Values estimated by a neural network:

Formula  Method  Electron barrier height [eV]
Pd(001) coating on α-silicon nitride-type Si<sub>3</sub>N<sub>4</sub>(10−10)  ML-r2SCAN+rVV10 with HSE06 band edges  4.38
Mg(0001) coating on KBr(110)  ML-r2SCAN+rVV10 with HSE06 band edges  1.89
Ni(111) on SrO-ended SrTiO3(001) (cubic perovskite structure)  ML-r2SCAN+rVV10 with HSE06 band edges  0.99
La(111) coating on BeAl<sub>2</sub>O<sub>4</sub>(101)  ML-r2SCAN+rVV10 with HSE06 band edges  3.55
AgMg(110) coating on baddeleyite-type ZrO<sub>2</sub>(111)  ML-r2SCAN+rVV10 with HSE06 band edges  0.86
TiAl(101) coating on tetragonal zirconia-type HfO<sub>2</sub>(101)  ML-r2SCAN+rVV10 with HSE06 band edges  1.84
Sr(001) coating on LaScO<sub>3</sub>(100)  ML-r2SCAN+rVV10 with HSE06 band edges  1.25
Cu(001) on CaTiO3(100) (orthorhombic perovskite structure)  ML-r2SCAN+rVV10 with HSE06 band edges  0.18
Hf(0001) coating on ZnTiO<sub>3</sub>(0001)  ML-r2SCAN+rVV10 with HSE06 band edges  0.72
Nb(110) on BeO(11−20) (wurtzite structure)  ML-r2SCAN+rVV10 with HSE06 band edges  4.72
CuPd(110) coating on Li<sub>3</sub>PO<sub>4</sub>(010)  ML-r2SCAN+rVV10 with HSE06 band edges  4.63
RuAl(110) coating on CaTiO<sub>3</sub>(001)  ML-r2SCAN+rVV10 with HSE06 band edges  0.22
Fe(110) coating on PbF<sub>2</sub>(111)  ML-r2SCAN+rVV10 with HSE06 band edges  2.25
Cr(110) coating on InTaO<sub>4</sub>(−111)  ML-r2SCAN+rVV10 with HSE06 band edges  1.41
Pb(111) coating on Sr-terminated SrZrO<sub>3</sub>(101)  ML-r2SCAN+rVV10 with HSE06 band edges  2.16
Os(0001) coating on rutile-type SiO<sub>2</sub>(110)  ML-r2SCAN+rVV10 with HSE06 band edges  3.91